Output of a DFT surrogate (not simulated directly).

With ML-r2SCAN+rVV10, we obtain for C24H38Br2O4 (space group P-1) a ρ_calc of 1.57 g/cm^3.